# Approximate values from a learned model for known or invented materials (not first-principles results)

At the ML-r²SCAN+rVV10 with HSE06 band edges level, I4/mmm Ba2HfS4(110) on Fm-3m HfO2(110), fit 2 shows a valence band step from HfO₂ to Ba₂HfS₄ of 1.74 eV.
At the ML-r²SCAN+rVV10 level, the (001) surface of Ba3GeI2 in Fddd shows an IP of 2.48 eV.
According to ML-r²SCAN+rVV10, Sb (0001) on orthorhombic perovskite-structured LaInO₃ (100) (remark: this method failed a lab check) has a work of separation (WoS) of 0.54 J/m2.
According to ML-r²SCAN+rVV10, amorphous Ga₀.₃₅Ta₀.₁₃Se₀.₅₂ (remark: a learned potential made the glass) has a formation energy of -0.64 eV per atom.
According to ML-r²SCAN+rVV10, amorphous La₀.₆₅Hf₀.₃₅O₁.₆₇₅ (remark: a learned potential made the glass) has a mass density (ρ) of 7.26 g/cm3.
At the ML-DFT (r2SCAN) level, amorphous Si80Ta13La7 oxynitride with 23% N (remark: a learned potential made the glass) shows an estimated E_g including tail states of 2.74 eV.
According to ML-r²SCAN+rVV10 with HSE06 band edges, Sb(0001) on K-ended KMgF3(001) (cubic perovskite structure) has a Φ_Bn of 5.74 eV.
At the ML-hybrid DFT (HSE06) level, Tb replacing Ca in monoclinic CaInAgTe₃ in P2₁/m, monoclinic (remark: further charges may be stable; 4f levels left out) shows an E(+/0) - E_VBM of 0.90 eV.
At the ML-RPBE level, a monoclinic Cr₂IrSe₅(311) slab in C2/c, monoclinic shows a RPBE ΔE_ads(*H) of -0.20 eV.
According to ML-r²SCAN+rVV10, rhombohedral Li₄AgSi₂ in R-3m, rhombohedral has an E_form of -0.24 eV per atom.
At the ML-DFT (r2SCAN) level, amorphous Si₀.₆₄Al₀.₁₉La₀.₁₇O₁.₈₂ (remark: a learned potential made the glass) shows a formation energy of -3.10 eV per atom.
According to ML-r²SCAN+rVV10, monoclinic CaBi(PO₄)Cl₂ in P2₁, monoclinic has a hole mass of 3.3 m0.
According to ML-DFT (r2SCAN), hexagonal TiNb₁₀B₄S₅ in P-6m2, hexagonal has a bulk modulus K of 199 GPa.
At the ML model of the study of a defect (r²SCAN+rVV10, against HSE06's band edges) level, H at an interstitial site in monoclinic Cs₃BiO in Cm, monoclinic (remark: further charges may be stable) shows a ΔH_f of the defect at E_F = E_VBM + E_g/2 in its most favorable growth limit of 0.88 eV.
At the ML-DFT (r2SCAN) level, the (10-17) surface of La4Si3O12 in R-3 shows a surface energy σ of 0.99 J/m2.
At the ML-r²SCAN+rVV10 level, orthorhombic RbNa₂P in Pmmn, orthorhombic shows an estimated VBM–CBM gap of 0.66 eV.
According to ML-r²SCAN+rVV10, monolayer ZrS3 on Pt(100) has a W_ad (unrelaxed) of 2.35 J/m2.
At the ML-r²SCAN+rVV10 with HSE06 band edges level, monolayer Sb2Te3 on VSe2 (remark: this method failed a lab check) shows a Φ_Bn of 0.42 eV.
According to ML-DFT (r2SCAN), a hexagonal Ta₂Pd₃Zn(10-13) slab in P6₃/mmc, hexagonal has a surface energy σ of 2.08 J/m2.
At the ML-r²SCAN+rVV10 with HSE06 band edges level, Si on As's site in Ba3Al3As5 in R-3c (in the growth that favours it most) (remark: further charges may be stable) shows a formation energy for E_F in the middle of the band gap of 0.88 eV.
At the ML-DFT (r2SCAN) level, orthorhombic Y₄AlN₅ in Cmc2₁, orthorhombic shows an E_form of -1.79 eV per atom.
According to ML-r²SCAN+rVV10 with HSE06 band edges, the TiTc (111) (Pm-3m)/Cu₂MgSiSe₄ (110) (Pmn2₁) contact (remark: this method failed a lab check) has a Φ_Bn of 1.02 eV.
According to ML-vdW-DF3-opt2, Tm20Sc2Sb3Te15 in P1 (remark: 4f levels left out) has an estimated VBM–CBM gap of 0.00 eV.
At the ML-r²SCAN+rVV10 level, monoclinic Cs₂B₉Te₃C₃ in Pm, monoclinic shows an estimated VBM–CBM gap of 0.00 eV.
At the ML-DFT (r2SCAN) level, orthorhombic Si₂Ge₃P in Cmc2₁, orthorhombic (at T = 300 K) shows a monoisotopic lattice thermal conductivity of 29.1 W/mK.
At the ML-r²SCAN+rVV10 with HSE06 band edges level, Au (001) on andalusite-structured Al₂SiO₅ (001) shows a Φ_Bn of 4.11 eV.
According to ML-DFT (r2SCAN), hexagonal Ti₃V₂N₅ in P6₃/mmc, hexagonal has a bulk resistivity at room temperature of 88 μΩ·cm.
According to ML-r²SCAN+rVV10, monoclinic Y₂SnTe₄ in C2/m, monoclinic (at T = 300 K) has a monoisotopic lattice thermal conductivity of 1.13 W/mK.
At the ML model of a dielectric-dependent hybrid + SOC level, the β-In₀.₅Ga₁.₅O₃/β-Al₀.₅In₀.₅GaO₃ heterojunction, coherently strained to (−201)-oriented β-Al₀.₇₅In₀.₅Ga₀.₇₅O₃ (remark: this method failed a lab check) shows a conduction band step from β-In₀.₅Ga₁.₅O₃ to β-Al₀.₅In₀.₅GaO₃ of 0.26 eV.
At the ML-G0W0 with spin-orbit coupling level, monoclinic CaHg₃Sr₃O₆(OH)Br in Cm, monoclinic shows an estimated VBM–CBM gap of 4.09 eV.
According to ML-hybrid DFT (HSE06), amorphous Si₀.₈₈Y₀.₁₂O₁.₉₄ (remark: a learned potential made the glass) has an estimated E_g including tail states of 6.11 eV.
According to ML-DFT (r2SCAN), tetragonal Er₂RhIn₄Ge₂ in I4/mmm, tetragonal has an E_form of -0.58 eV per atom.